cubic VH$_2$(111) deposited on orthorhombic Rb$_2$S$_3$(100); ML-r²SCAN+rVV10 (remark: this method failed a lab check); interfacial work of separation 0.74 J m⁻²
Cmce KO(010) on I4/mcm Mo5Si3(100), fit 4; ML-r²SCAN+rVV10 (remark: this method failed a lab check); interfacial work of separation 2.06 J m⁻²
hexagonal WN(0001) deposited on hexagonal MoP(0001), coincidence cell 4; ML-r²SCAN+rVV10 (remark: this method failed a lab check); interfacial work of separation 6.39 J m⁻²
hexagonal Ti$_2$AlN(0001) deposited on orthorhombic ScAlO$_3$(001); ML-r²SCAN+rVV10 (remark: this method failed a lab check); interfacial work of separation 2.76 J m⁻²
rhombohedral CuRhO$_2$(10$\bar{1}$4) deposited on orthorhombic Al$_4$CO$_4$(010); ML-r²SCAN+rVV10 (remark: this method failed a lab check); interfacial work of separation 1.88 J m⁻²
hexagonal V$_2$AlC(0001) deposited on cubic LaPt$_2$(111); ML-r²SCAN+rVV10 (remark: this method failed a lab check); interfacial work of separation 3.62 J m⁻²
tetragonal Ba$_2$CaWO$_6$(001) deposited on rhombohedral TlSbTe$_2$(10$\bar{1}$4); ML-r²SCAN+rVV10 (remark: this method failed a lab check); interfacial work of separation 0.73 J m⁻²
cubic NaBr(100) deposited on monoclinic CuNbO$_3$(021); ML-r²SCAN+rVV10 (remark: this method failed a lab check); interfacial work of separation 0.47 J m⁻²